ML estimates for possibly hypothetical materials:

Calculations on the HoHg(100) (Pm-3m)/SrCaSn(100) (Pnma) contact, fit 3 with ML-r²SCAN+rVV10 with HSE06 band edges (remark: this method failed a lab check; 4f levels left out) yield an E<sub>c</sub> − E<sub>F</sub> at the interface of 0.06 eV. Calculations on InMgCsAs<sub>2</sub> (Cm) with ML-r²SCAN+rVV10 yield an electron effective mass of 0.152 m_e. Calculations on CoAu<sub>3</sub> (Pm-3m) with ML-r2SCAN yield a G-modulus of 28.6 GPa. With ML-r2SCAN, we obtain for Sr2Cu2PdO4 (Immm) a high-frequency dielectric constant ε<sub>∞</sub> of 6.96. Calculations on TiZnO<sub>3</sub> (R-3) with ML-r²SCAN+rVV10 yield a G-modulus of 63 GPa. Calculations on Ca21Mg13Sn2Ge15 (P-3m1) (at 300 K) with ML-r2SCAN yield a lattice thermal conductivity κ<sub>pure</sub> of isotopically pure material of 2.12 W/(m K). With ML-r2SCAN, we obtain for Ca2AgAu7 (P-4m2) a formation enthalpy of -0.44 eV atom⁻¹. Calculations on the Rh<sub>6</sub>PdBa<sub>4</sub>As<sub>6</sub> (111) surface (I-4m2) with ML-RPBE yield a DFT (RPBE) adsorption energy for H* of -0.28 eV. With ML-r²SCAN+rVV10, we obtain for 1L-GeS contacted by HfSiS an ideal work of separation (unrelaxed) of 0.32 J m-2. Calculations on PCO<sub>4</sub> (I-4m2) with ML-r²SCAN+U (remark: without LO-TO splitting) yield a top zone-centre optical mode of 1438 cm^-1. With ML-r2SCAN, we obtain for Na4PS3 (Cmmm) a G-modulus of 15.3 GPa. Calculations on tetragonal BaFeZnP₂ (I4̄m2) with ML-r2SCAN yield a compression modulus of 62 GPa. With ML-HSE06, we obtain for V<sub>2</sub>SrO<sub>5</sub> (Pmmn) a predicted band gap of 3.34 eV. With ML-r2SCAN, we obtain for NbZrB<sub>4</sub> (Immm) a room-temperature resistivity of 7.9 micro-ohm cm. With ML-r2SCAN, we obtain for a dilute Ga solute in Ni (Fm-3m) an impurity solution energy relative to its pure element of -0.98 eV. With ML-r²SCAN+rVV10, we obtain for Ba3Ge2As4 (C2/c) an effective mass of a hole (m*<sub>h</sub>) of 1.02 m_e. Calculations on P21/c Pb2O3(100) on P63/mmc MoSe2(0001) with ML-r²SCAN+rVV10 (remark: this method failed a lab check) yield a work of separation (WoS) of 0.30 J m-2. With ML-r²SCAN+rVV10, we obtain for non-crystalline zirconium aluminum oxynitride (Al/(Zr+Al) = 0.38, N/(N+O) = 0.46) (remark: a learned potential made the glass) a Young's modulus of elasticity of 155 GPa. With ML-r2SCAN, we obtain for the MgNa<sub>2</sub>Br<sub>4</sub> (010) surface (Cmmm) an E<sub>surf</sub> of 0.15 J m-2. Calculations on ZnMnTeO<sub>6</sub> (P4<sub>2</sub>nm) with ML-r²SCAN+rVV10 yield a compression modulus of 205 GPa. With an ML model of a dielectric-dependent hybrid with spin–orbit coupling, we obtain for the BiAlO<sub>3</sub>/SrTiO<sub>3</sub> heterojunction, (001) orientation, at the in-plane lattice constant of SrSnO<sub>3</sub> (remark: this method failed a lab check) a conduction-band edge of SrTiO<sub>3</sub> above that of BiAlO<sub>3</sub> of 0.41 eV. With ML-r²SCAN with hybrid band edges, we obtain for La<sub>2</sub>Si<sub>2</sub>Te<sub>7</sub> on a GaN substrate (remark: a learned potential made the glass; this method failed a lab check) a conduction band offset (La<sub>2</sub>Si<sub>2</sub>Te<sub>7</sub> minus GaN) of 1.08 eV. With ML-r²SCAN+rVV10, we obtain for the Tl<sub>2</sub>Zn<sub>2</sub>·8H<sub>2</sub>O (10-1) surface (C2/c) (from the bulk band edges) a VBM depth below vacuum of 5.81 eV. With ML-PBEsol+U, we obtain for USrBa<sub>2</sub>O<sub>6</sub> (R-3) a static relative permittivity of 19.2.